Calculated results with some random noise added

[approximate HSE06] bixbyite In2O3, Mg substituting for In with Mg on the In sublattice as its nearest neighbour: binding energy of the complex formed via Mg_In(0) + Mg_In(0) → Mg_In–Mg_In(0) = 1.77 eV
[approximate HSE06] zinc-blende CdTe, Ag_Cd substitution next to a vacant Cd site (remark: Ag_Cd–v_Cd can rearrange into a lower defect): charge-conserving binding energy for Ag_Cd(0) + v_Cd(0) → Ag_Cd–v_Cd(0) = 0.44 eV
[approximate HSE06] wurtzite GaN, Mg atom occupying a Ga site paired with a Ga vacancy (remark: Mg_Ga–v_Ga(+2) can rearrange into a lower defect; the host may rearrange around Mg_Ga–v_Ga(+2); Mg_Ga–v_Ga can rearrange into a lower defect): binding energy for Mg_Ga(0) + v_Ga(+1) + h⁺ → Mg_Ga–v_Ga(+2) = 2.02 eV
[approximate HSE06] wurtzite ZnO, nearest-neighbour pair of a vacancy on the Zn sublattice and substitutional Al on the Zn site: binding energy (positive if they attract) (Al_Zn(+1) + v_Zn(0) → Al_Zn–v_Zn(+1)) = 0.34 eV
[approximate HSE06] rutile SnO2, F-on-O substitution directly beside the Sn vacancy (remark: F_O–v_Sn can rearrange into a lower defect; v_Sn(-4) may not be converged; v_Sn can rearrange into a lower defect): reaction energy gain for F_O(+1) + v_Sn(-4) → F_O–v_Sn(-3) = 2.92 eV
[approximate HSE06] m-ZrO2, Mg substituting for Zr and F occupying one O site side by side: association energy for F_O(+1) + Mg_Zr(-2) → F_O–Mg_Zr(-1) = 1.46 eV
[approximate HSE06] monoclinic Ga2O3, C_O substitution next to a Li_i interstitial (remark: C_O–Li_i(+5) may not be converged; the host may rearrange around C_O–Li_i(+5)): fixed-charge binding energy for C_O(+4) + Li_i(+1) → C_O–Li_i(+5) = -1.54 eV
[approximate HSE06] fluorite CaF2, vacancy of Ca next to a vacancy of Ca (remark: the host may rearrange around v_Ca–v_Ca(-2)): binding energy associated with v_Ca(-1) + v_Ca(-1) → v_Ca–v_Ca(-2) = 1.03 eV
[approximate HSE06] zinc-blende ZnSe, H at an interstitial site next to H at an interstitial site: complex binding energy with E_F at the conduction band's bottom = 1.54 eV
[approximate HSE06] 2H-AlN, Mg occupying one Al site next to Zn at a site normally held by Al: pair binding energy (Mg_Al(0) + Zn_Al(0) → Mg_Al–Zn_Al(0)) = 0.16 eV
[approximate HSE06] alpha-Al2O3, La_Al-Mg_Al pair: fixed-charge binding energy (q = -1) = 0.29 eV
[approximate HSE06] ferroelectric orthorhombic HfO2, Zr substituting for Hf adjacent to one Mg atom in place of a host Hf atom (remark: the host may rearrange around Mg_Hf(0)): binding energy of the neutral pair = 0.11 eV
[approximate HSE06] 2H-MoS2, substitutional Se on the S sublattice beside F replacing a S atom: binding energy (positive if they attract) (F_S(+1) + Se_S(0) → F_S–Se_S(+1)) = -0.09 eV
[approximate HSE06] cuprite Cu2O, Cl on the O sublattice and Cl on the O sublattice on neighbouring sites: energy released by the reaction Cl_O(+1) + Cl_O(+1) → Cl_O–Cl_O(+2) = 0 eV
[approximate HSE06] α-quartz SiO2, one Zr atom in place of a host Si atom adjacent to the Si vacancy (remark: Zr_Si–v_Si(-4) can rearrange into a lower defect; Zr_Si–v_Si(-4) has rearranged away from the named sites; Zr_Si–v_Si(-4) may not be converged; Zr_Si–v_Si can rearrange into a lower defect; v_Si(-4) may not be converged): energy lowering upon pairing, Zr_Si(0) + v_Si(-4) → Zr_Si–v_Si(-4) = 0.99 eV
[approximate HSE06] alpha-Ge, single H interstitial and In occupying one Ge site on neighbouring sites: energy lowering upon pairing, In_Ge(-1) + H_i(+1) → In_Ge–H_i(0) = 0.21 eV
[approximate HSE06] 4H-SiC [P63mc], 1NN complex of an extra H atom between lattice sites with P occupying one Si site: binding energy in the neutral charge state = 2.31 eV
[approximate HSE06] crystalline InGaZnO4, with Ga and Zn ordered in rows, nearest-neighbor pair of lithium replacing a zinc atom and aluminum substituting for gallium: binding energy (positive if they attract) (between neutral defects) = 0.12 eV
[approximate HSE06] diamond cubic Si [Fd-3m], Fe atom at an interstitial site beside Sn in place of one Si atom: binding energy (positive if they attract) (Sn_Si(0) + Fe_i(0) → Sn_Si–Fe_i(0)) = 0.16 eV
[approximate HSE06] A-La2O3, Sr_La-Y_La complex (remark: the host may rearrange around Sr_La–Y_La(+1)): energy gain upon Sr_La(0) + Y_La(+1) → Sr_La–Y_La(+1) = -0.29 eV
[approximate HSE06] Hf0.5Zr0.5O2 in hafnia's polar orthorhombic form, with Hf and Zr in alternate (001) planes, N-on-O substitution immediately neighbouring a single Ga atom replacing Hf: binding energy, neutral complex from neutral partners = 1.3 eV
[approximate HSE06] β-Si3N4, carbon atom occupying a nitrogen site next to carbon at a nitrogen site: binding energy (positive if they attract) (C_N(-1) + C_N(-1) → C_N–C_N(-2)) = -0.85 eV
[approximate HSE06] zinc-blende GaP, Cd on Ga's site next to O on P's site: binding energy in the neutral charge state = 2.34 eV
[approximate HSE06] In0.5Ga0.5As, with In and Ga in alternate (001) planes (the real alloy is mostly random), vacant As site immediately neighbouring S occupying one As site: binding energy in the neutral charge state = 0.06 eV
[approximate HSE06] bulk hexagonal BN, N vacancy beside Mg replacing a B atom: binding energy (positive if they attract) (Mg_B(-1) + v_N(0) → Mg_B–v_N(-1)) = 4 eV